{"compound": "(001)-oriented NaBa2AcSe4 surface", "space_group": "P2/m", "system": "from the bulk band edges", "method": "ML-DFT (r2SCAN)", "IP [eV]": 4.04}
{"compound": "(100)-oriented SnBiScS4 surface", "space_group": "P21", "system": "from the bulk band edges", "method": "ML-r²SCAN+rVV10", "IP [eV]": 5.03}
{"compound": "(111)-oriented Cs2CuVO4 surface", "space_group": "C2/m", "system": "from the bulk band edges", "method": "ML-hybrid DFT (HSE06)", "IP [eV]": 4.40}
{"compound": "(111)-oriented BaPdF4 surface", "space_group": "P4/nmm", "system": "from the bulk band edges", "method": "ML-hybrid DFT (HSE06)", "IP [eV]": 7.26}